Estimates for ideal, clean interfaces

1. L12 TmIn₃(100)/trigonal Ti₂O(01-11) junction: ML-predicted r2SCAN+rVV10 work per unit area to separate the interface into two free surfaces 2.3 J m⁻²
2. tetragonal WB(001)/cubic FeCo(110) junction: ML-predicted r2SCAN+rVV10 work per unit area to separate the interface into two free surfaces 4.8 J m⁻²
3. tetragonal MoSi₂(110)/hexagonal MoP(10-10) junction: ML-predicted r2SCAN+rVV10 work per unit area to separate the interface into two free surfaces 2.3 J m⁻²
4. tetragonal TaP(101)/antifluorite Na₂O(111) junction: ML-predicted r2SCAN+rVV10 (remark: this method failed a lab check: work of separation) work per unit area to separate the interface into two free surfaces 0.5 J m⁻²
5. trigonal HfTe₂(0001)/cubic LuMg(111) junction: ML-predicted r2SCAN+rVV10 work per unit area to separate the interface into two free surfaces 1.4 J m⁻²
6. Ce(001) on Nb2C(01−11) (anti-CdI2 structure): ML-predicted r2SCAN+rVV10 (remark: this method has passed no lab check, and failed one on pairs that react) reversible work per unit area to separate the interface into two free surfaces 3 J m⁻²
7. fcc Cu(111)/cubic LaTe(100) junction: ML-predicted r2SCAN+rVV10 work per unit area to separate the interface into two free surfaces 1.6 J m⁻²
8. Pm-3m PrB6(111) on P63/mmc ScAl3C3(0001): ML-predicted r2SCAN+rVV10 (remark: this method failed a lab check: work of separation) work per unit area to separate the interface into two free surfaces 1.6 J m⁻²
9. hexagonal Nb₃Te₄(10-10)/rhombohedral Sb(0001) junction: ML-predicted r2SCAN+rVV10 work per unit area to separate the interface into two free surfaces 0.7 J m⁻²
10. monoclinic TaON(100)/HfO₂(010) [Pbca] junction: ML-predicted r2SCAN+rVV10 work per unit area to separate the interface into two free surfaces 3.7 J m⁻²
11. fcc Cu(111)/cubic Mg₂Ge(110) junction: ML-predicted r2SCAN+rVV10 (remark: this method failed a lab check: work of separation) work per unit area to separate the interface into two free surfaces 2.2 J m⁻²
12. perovskite Ti₃AlN(100)/cubic Ti₂C(110) junction: ML-predicted r2SCAN+rVV10 work per unit area to separate the interface into two free surfaces 3.6 J m⁻²
13. hexagonal Nb₂GaC(10-10)/cubic Yb(110) junction: ML-predicted r2SCAN+rVV10 work per unit area to separate the interface into two free surfaces 1.8 J m⁻²
14. B2 SmRh(110)/tetragonal ZnSnP₂(110) junction: ML-predicted r2SCAN+rVV10 (remark: this method failed a lab check: work of separation) work per unit area to separate the interface into two free surfaces 2.2 J m⁻²
15. Ru(0001) on MgF2(101) (rutile structure): ML-predicted r2SCAN+rVV10 (remark: this method failed a lab check: a work of adhesion's change between two substrates) reversible work per unit area to separate the interface into two free surfaces 0.7 J m⁻²
16. Fm-3m ZrO2(111) on R-3m GeSb2Te4(0001): ML-predicted r2SCAN+rVV10 work per unit area to separate the interface into two free surfaces 0.3 J m⁻²